* TiZrO3(0001) slab in R-3, from the bulk band edges: ML-r²SCAN+U ionization potential 3.79 eV